Surrogate-model predictions for materials that may not exist:

formula; theory; remark; unrelaxed interfacial separation energy per unit area [J m⁻²]
Ir3Tl on a-ZrO2; ML-r2SCAN; a learned potential made the glass; 0.58
crystalline Tc3Pt on a-HfO2; ML-r2SCAN; a learned potential made the glass; 2.17
crystalline Ta3W on a-ZrO2; ML-r2SCAN; a learned potential made the glass; 3.74
Ti3Lu on a-HfO2, interfacial oxygen 7 nm⁻²; ML-r2SCAN; a learned potential made the glass; 3.53
CdNi on a-ZrO2; ML-r2SCAN; a learned potential made the glass; 0.67
crystalline IrNb on a-HfO2; ML-r2SCAN; a learned potential made the glass; 3.78
AgCd on a-Al2O3; ML-r2SCAN; a learned potential made the glass; 0.53
AuMg on amorphous Al2O3; ML-r2SCAN; a learned potential made the glass; 1.65
MoSn on a-ZrO2; ML-r2SCAN; a learned potential made the glass; 0.51
Sr3Ti on a-HfSiO4; ML-r2SCAN; a learned potential made the glass; 2.82
crystalline Nb3Cr on a-Al2O3; ML-r2SCAN; a learned potential made the glass; 3.06
largely disordered NiTa on amorphous HfSiO4 with 7 O/nm² between them; ML-r2SCAN; a learned potential made the glass; 1.70
BeCd on a-HfO2; ML-r2SCAN; a learned potential made the glass; 2.12
Y3Ga on a-SiO2; ML-r2SCAN; a learned potential made the glass; 3.21
CrSr on amorphous ZrO2; ML-r2SCAN; a learned potential made the glass; 2.98
SiNb on a-HfSiO4; ML-r2SCAN; a learned potential made the glass; 0.91